(31-1)-oriented Y5N4 surface [C2/c] / an ML model of the study of adsorption in HSE06 (starting from r2SCAN's structures) / HSE06 adsorption energy of NH3 -1.0 eV
(101)-oriented InZr2S4 surface [P2/m] / ML-DFT (PBEsol) / workfunction 4.3 eV
Hf(0001)/monolayer HfSe2 / ML-r2SCAN+rVV10 with HSE06 band edges (remark: this method failed a lab check) / electron injection barrier 0.2 eV
(0001)-oriented BiB4N4 surface [P-3] / ML-r2SCAN meta-GGA / workfunction 3.6 eV
Bi3AuO6 [P2/m] / ML-r2SCAN meta-GGA / heat of formation -1.0 eV per atom
amorphous Sb63P37 oxide / ML-r2SCAN with HSE06's shift (remark: a learned potential made the glass; this method failed a lab check) / predicted optical band gap Eg from the Tauc plot 3.6 eV
(10-10)-oriented Ga15Co5Ni6Bi4 surface [P-3m1] / ML-r2SCAN meta-GGA / workfunction 4.4 eV
Ga5TeS4 [R-3m] / ML-r2SCAN meta-GGA / B0 24 GPa
InAu2 [Immm], (110) surface / ML-BEEF-vdW, on RPBE's structures / BEEF-vdW adsorption energy of CO -0.1 eV
Cu3Se2/O-terminated diamond(110) contact / ML-r2SCAN with HSE06 band edges (remark: this method failed a lab check) / electron injection barrier 3.1 eV
amorphous Sr0.6P0.2Al0.2O1.4 / ML-r2SCAN meta-GGA (remark: a learned potential made the glass) / ε(0) 11
(11-20)-oriented Mg3PtN2 surface [P6_3/mmc] / ML-r2SCAN meta-GGA / energy of carbon adsorption with the regularized-restored SCAN (r²SCAN) functional 2.9 eV
FrTlO [C2/m] / ML-r2SCAN+rVV10 / effective mass of electrons 0.4 m₀
Cu/a-ZrO2 interface / ML-r2SCAN meta-GGA (remark: a learned potential made the glass; this method failed a lab check) / EWF 4.1 eV
CaSO4 [P2_13] / ML-r2SCANh / ε(0) 7
Zn3As2S2 [Cmmm] / ML-r2SCAN+rVV10 / unscreened plasma frequency 3.4 eV
(001)-oriented Sc4Zr3O12 surface [P-1], from the bulk band edges / ML-HSE06 hybrid DFT / VBM depth below vacuum 8.1 eV
(104)-oriented Sc2Cd2O surface [P4/nmm] / ML-r2SCAN+rVV10 / surface formation energy 1.1 J m⁻²
(10-14)-oriented Tb7Be6Co5Cu10Ag14 surface [R-3m] / ML-r2SCAN meta-GGA / workfunction 3.7 eV
amorphous Mo39Si47N14 at 2.109 g/cm³ / ML-r2SCAN meta-GGA (remark: a learned potential made the glass) / ε(0) 17
LiSrAsO4 [P31c], pair of As_Li and Li_As antisite defects, charge: 0 / ML-r2SCAN meta-GGA / close anti-site pair energy 4.5 eV
HfSiS(001) on top of monoclinic Ga2O3(100) / ML-r2SCAN+rVV10 (remark: this method failed a lab check) / work of separation per unit area 0.4 J m⁻²
Na2AgAsS4 [Fddd], (010) surface / ML-r2SCAN+rVV10 / surface formation energy 0.3 J m⁻²
NaGeBiO3 [P63] / ML-HSE06 hybrid DFT / high-frequency dielectric constant 4.3
Al3Sc(111)–Mg-terminated KMgF3(001) (cubic perovskite structure) interface / ML-r2SCAN+rVV10 with HSE06 band edges / electron injection barrier 3.8 eV
C16H12Cl2Sb4 [P2_1/c] / ML-r2SCAN+rVV10 / heat of formation 0.0 eV per atom
Al3Sc(111)–GeO2(110) (rutile structure) interface / ML-r2SCAN+rVV10 with HSE06 band edges / electron injection barrier 0.4 eV
TiNiBa [Pnma], Ni and Ti on each other's sites, charge: 0 / ML-r2SCAN meta-GGA / close anti-site pair energy 1.8 eV
Na6Li3TaNb2S12 [I-4], C_S, growth conditions giving the lowest defect formation energy / ML-r2SCAN+rVV10 with HSE06 band edges (remark: further charges may be stable) / formation energy (EF = Eg/2) 4.4 eV
Ba2GaTaSe6 [P21/c] / ML-HSE06 hybrid DFT / predicted bandgap 0.9 eV
NaSr2LaTi4O12 [I4/mmm] / ML-HSE06 hybrid DFT / predicted bandgap 3.4 eV
(110)-oriented Fe2OSe surface [Pmmn] / ML-r2SCAN meta-GGA / VBM depth below vacuum 4.6 eV